Approximate values: calculated results with some random noise added.

As for the (Sn_Si + Oᵢ) complex in α-quartz silica (remark: the host may rearrange around Sn_Si–O_i(-1)), the binding energy of the complex (> 0 is attractive) for E_F at midgap with approximate HSE06 comes out at about 0.15 eV.
Q: What is the approximate r2SCAN energy barrier for migration along [0 0 1] for As migration by the interstitial mechanism in ZrSiO4 (I41/amd, zircon-type, charge +3)? A: 1.4 eV.
Going by approximate HSE06, the binding energy of the complex (> 0 is attractive) for (Ca_Al–Cuᵢ)⁺¹ formed from Ca_Al⁻¹ + Cuᵢ⁺² for the (Ca_Al + Cuᵢ) complex in α-aluminum oxide should be about 0.9 eV.
When P incorporated on the As sublattice at the In₀.₂₅Ga₀.₇₅As-on-GaAs(001) interface (incorporated dose: 0.78x10^14 at/cm2) is treated with approximate r2SCAN, the band offset shift (In₀.₂₅Ga₀.₇₅As − GaAs) is 0.01 eV.
With exchange and correlation described by approximate LDA (VASP, on a learned potential's structure), the per-defect segregation energy for a Σ = 3 (112) boundary in copper with the atom at its spacious site removed (2-fold cell) is about -0.32 eV.
With approximate r2SCAN, the relative energy of the most stable configuration found at 3.74 Å separation (q = 0, closest pair set to zero) for C on O's site next to W on Hf's site in HfZrO4 (Pc, an ordered alloy) is 2.69 eV.
We report the approximate HSE06 binding energy of the complex (> 0 is attractive) for neutral pair from neutral constituents for F on O's site next to N on O's site in rutile SnO2 (P42/mnm) as about 1.36 eV.
Going by approximate HSE06, the metastable (-2/-3) charge transition level above the VBM for the (Ti_Hf + V_Hf) complex in hafnium silicate (I4₁/amd, no. 141) should be 2.47 eV.
As for the (Pt_Si + Te_Si) complex in silicon, the binding energy of the complex (> 0 is attractive) for (Pt_Si–Te_Si)⁺² formed from Pt_Si⁰ + Te_Si⁺² with approximate HSE06 comes out at about 0.9 eV.
Applied to the Ge₀.₅₃₁₂₅Si₀.₄₆₈₇₅/Ge heterojunction, (001) orientation, at the in-plane lattice constant of Ge, approximate HSE06 + spin-orbit coupling gives the valence band offset of the first layer with respect to the second layer as -0.43 eV.
Approximate HSE06 + spin-orbit coupling puts the valence band offset of the first layer with respect to the second layer for GaAs0.625P0.375/GaP on GaAs0.1875P0.8125(110) at about 0.37 eV.
As for the (In_Zn + V_Se) complex in zinc selenide, the metastable (+2/+1) charge transition level above the VBM with approximate r2SCAN comes out at about -0.18 eV.
